These calculated values have been blurred a little, so none is exact.

For the double acceptor level (-2/-1) below E$_c$ of the (Bi$_\text{Si}$ + Pt$_\text{Si}$) complex in Si (silicon) (remark: Bi_Si–Pt_Si(-1) has rearranged away from the named sites; Bi_Si–Pt_Si(-2) has rearranged away from the named sites; at or just beyond a band edge in HSE06), approximate HSE06 yields -0.2 eV.
At the approximate HSE06 level, the metastable double donor level (+1/+2) below E$_c$ for interstitial N next to interstitial N in 4H-SiC (P63mc) (remark: the host may rearrange around N_i–N_i(+2)) is about 0.87 eV.
Turning to the (As$_\text{Si}$ + B$_\text{Ge}$) complex in zincblende Si$_{0.5}$Ge$_{0.5}$ (chemically ordered alloy), the approximate r²SCAN ΔE relative to the closest pair (lowest found, q = 0, d = 4.6 Å) amounts to about 0.3 eV.
For P42/nmc HfO2(001) on I4/mmm SnF4(001), approximate r2SCAN+rVV10 with HSE06 band edges gives the barrier height for electrons going from the substrate to the film as about 2.06 eV.
In this work, the metastable triple acceptor level (-3/-2) above E$_v$ for the (In$_\text{Hf}$ + Sr$_\text{Hf}$) complex in monoclinic hafnium oxide at the approximate r²SCAN level is about 1.69 eV.
What does approximate r²SCAN give for the maximum saddle-point energy of jumps in which the solute moves of Sc migration by the vacancy mechanism in In2O3 (Ia-3, bixbyite, on In's site, paired with a vacancy of In, charge -3)? 1.90 eV.
If you need the barrier height for electrons going from the substrate to the film for a film of orthorhombic RuSb$_2$(110) on trigonal CaI$_2$(0001), approximate r2SCAN+rVV10 with HSE06 band edges gives -1.67 eV.
When diffusion of interstitial Na in monoclinic zirconia (P2$_1$/c, no. 14, q = +1) is treated with approximate HSE06, the migration barrier in the ($\bar{1}$ 0 2) plane is about 2.15 eV.
The predicted barrier height for holes going from the bottom layer to the top layer for a bilayer with MoTeSe on top of HfS$_2$ (remark: this method failed a lab check: barrier for holes), using approximate r2SCAN+rVV10 with HSE06 band edges, is about -1.0 eV.
Question: For diffusion of the In$_\text{Ti}$-V$_\text{Ti}$ complex in hcp titanium (P6$_3$/mmc, no. 194), what is the activation energy for diffusion in approximate r²SCAN? Answer: about 3.0 eV.
The partition energy in Si$_{0.5}$Ge$_{0.5}$ relative to Ge that approximate r²SCAN assigns to the lithium interstitial defect at the interface formed by Si$_{0.5}$Ge$_{0.5}$ on the (001) face of germanium (1.55×10¹⁴ cm⁻²) (remark: the alloy is an ordered stand-in) is about -0.1 eV.
The bulk-to-interface segregation energy ΔE$_{seg}$ (In$_{0.5}$Ga$_{0.5}$P bulk reference) that approximate HSE06 assigns to substitutional Mg on the Al, Ga or In site at the In$_{0.5}$Al$_{0.5}$P/In$_{0.5}$Ga$_{0.5}$P(001) heterointerface (1.55×10¹⁴ cm⁻²) is 0.10 eV.
The barrier height for holes going from Ge to Si obtained with approximate r²SCAN for the interface of Ge on Si(110) is 0.8 eV.
Evaluating the migration barrier E$_m$ in the [1 2 $\bar{1}$] direction for diffusion of interstitial vanadium in rhombohedral lanthanum aluminate (R$\bar{3}$c, no. 167, q = +2, unpaired electrons: 3) with approximate r²SCAN gives 0.4 eV.
